A fitted model's guesses for materials that may not exist (not calculations).

We ran ML-r²SCAN+rVV10 on amorphous Sc₀.₄₂La₀.₂₆Al₀.₂₁Zr₀.₁₁O₁.₅₅₅ (remark: a learned potential made the glass) and found that its formation energy E_f is -3.66 eV per atom.
When amorphous Bi66Ga25Te9 oxide is calculated with ML-r²SCAN+rVV10 (remark: a learned potential made the glass), the formation energy E_f is -1.44 eV per atom.